Surrogate-model predictions for known or invented materials (not first-principles results).

Crystal & Theory & Remark & Result \\
\hline
monoclinic HfZrO$_4$(001) [ferroelectric hafnia (100)]/MgNb$_2$O$_6$(010) junction & ML-r²SCAN+rVV10 with HSE06 band edges & - & VBM of HfZrO$_4$ relative to MgNb$_2$O$_6$ 0.42 eV \\
Bi$_2$SiO$_5$(100)/TlCl(100) junction & ML-r²SCAN+rVV10 with HSE06 band edges & - & VBM of Bi$_2$SiO$_5$ relative to TlCl -1.98 eV \\
PbTe(111)/SrGd$_2$O$_4$(001) junction & ML-r²SCAN+rVV10 with HSE06 band edges & 4f levels left out & VBM of PbTe relative to SrGd$_2$O$_4$ 2.29 eV \\
BaGeF$_6$(01$\bar{1}$2)/SnSb$_2$Te$_4$(0001) junction & ML-r²SCAN+rVV10 with HSE06 band edges & - & VBM of BaGeF$_6$ relative to SnSb$_2$Te$_4$ -5.83 eV \\
HfGeTe$_4$(010)/InGaO$_3$(0001) junction & ML-r²SCAN+rVV10 with HSE06 band edges & - & VBM of HfGeTe$_4$ relative to InGaO$_3$ 3.29 eV \\
Fm-3m KI(110) on P42/mnm MgF2(101) & ML-r²SCAN+rVV10 with HSE06 band edges & - & VBM of KI relative to MgF$_2$ 3.99 eV \\
F-43m InAs(111)A on F-43m GaAs(110), fit 3 & ML-r²SCAN+rVV10 with HSE06 band edges & - & VBM of InAs relative to GaAs 0.08 eV \\
SrZn$_2$P$_2$(0001)/Cu$_3$TaS$_4$(100) junction & ML-r²SCAN+rVV10 with HSE06 band edges & - & VBM of SrZn$_2$P$_2$ relative to Cu$_3$TaS$_4$ 1.41 eV \\
P42/mnm NiF2(110) on Pnma PbCl2(101) & ML-r²SCAN+rVV10 with HSE06 band edges & - & VBM of NiF$_2$ relative to PbCl$_2$ -0.58 eV \\
Mg$_2$GeO$_4$(111)/CaS(100) junction & ML-r²SCAN+rVV10 with HSE06 band edges & - & VBM of Mg$_2$GeO$_4$ relative to CaS -2.13 eV \\
MoSe$_2$(0001)/rhombohedral Al$_2$O$_3$(01$\bar{1}$2) junction, lattice match 2 & ML-r²SCAN+rVV10 with HSE06 band edges & - & VBM of MoSe$_2$ relative to Al$_2$O$_3$ 2.75 eV \\
I4/mmm Sr2TiO4(001) on Fm-3m GeTe(110), fit 3 & ML-r²SCAN+rVV10 with HSE06 band edges & - & VBM of Sr$_2$TiO$_4$ relative to GeTe -2.63 eV \\
Cmcm InPO4(011) on I4/mmm Rb2CaH4(001) & ML-r²SCAN+rVV10 with HSE06 band edges & - & VBM of InPO$_4$ relative to Rb$_2$CaH$_4$ -1.93 eV \\
Ag2BaSnSe4(001)/InGaN2(110) [wurtzite (10-10)] heterojunction & ML-r²SCAN+rVV10 with HSE06 band edges & - & VBM of Ag$_2$BaSnSe$_4$ relative to InGaN$_2$ 1.57 eV \\
PtP$_2$(100)/NdN(100) junction & ML-r²SCAN+rVV10 with HSE06 band edges & 4f levels left out & VBM of PtP$_2$ relative to NdN 0.28 eV \\
SrMg$_2$Bi$_2$(10$\bar{1}$1)/hexagonal BN(0001) junction & ML-r²SCAN+rVV10 with HSE06 band edges & - & VBM of SrMg$_2$Bi$_2$ relative to BN 3.83 eV \\